Formula; Theory; Remark; Estimated band gap energy by the Tauc method [eV]
glassy In₃₂.₇Sn₃W₂.₃O₆₂; ML-r2SCAN with HSE06's shift; "a learned potential made the glass; this method failed a lab check"; 2.47